Output of a DFT surrogate (not calculations).

aluminium tantalate (AlTaO$_{4}$) [I4$_{1}$md]
functional: ML-r²SCAN shifted to the HSE06 gap
direct-transition absorption onset at α = 1 × 10⁴ cm⁻¹: 4.91 eV